Estimates only: a machine-learned model predicted what each named method would give, and no value below is a calculation or measurement. Some random noise has been added.

With the surrogate r2SCAN functional, the relaxed separation work (lower of the values for leaving the impurity on the film or on the substrate) for the interface between Nb(110) and LaOCl(001) (matlockite structure) containing 1.2e15 atoms/cm² of Cr (remark: not checked against measurements) works out to about 1.1 J/m2.
In this work, the relaxed work of separation (impurity left on the energetically preferred surface) for Hf-ended orthorhombic perovskite-type SrHfO3(101) covered first with 0.60 ML of O and then with RuAl(110) (remark: not checked against measurements) at the surrogate r2SCAN level is about 1.0 J/m².
Surrogate r2SCAN+rVV10 relaxed separation work for the Sn(100)/YF3(001) (β-YF3 structure) boundary decorated with Cr at 0.62 monolayer coverage (remark: this method failed a lab check: a work of adhesion's change between two substrates): about 0.5 J/m².
Next is an overlayer of Pt(001) on PtCoO2(11-20) (delafossite structure) with 5.8 atoms/nm² of Ti at the buried interface (remark: not checked against measurements), where surrogate r2SCAN puts the relaxed interfacial work of separation at 2.9 J/m².
What does surrogate r2SCAN give for the relaxed interfacial work of separation of the Tl(0001)/sinoite-type Si2N2O(110) interface after the addition of F at 1.40 monolayer coverage (remark: not checked against measurements)? about 1.6 J/m2.
Surrogate r2SCAN+rVV10 puts the relaxed interfacial work of separation for an interface holding 0.53 ML of N between Rh(111) and TiO2(101) (rutile structure) (remark: this method failed a lab check: a work of adhesion's change between two substrates) at 0.6 J/m².
Question: For baddeleyite-type ZrO2(001) covered first with 10.6 atoms of S per square nanometre and then with Au(111) (remark: not checked against measurements), what is the relaxed work of adhesion in surrogate r2SCAN? Answer: 0.13 J/m².
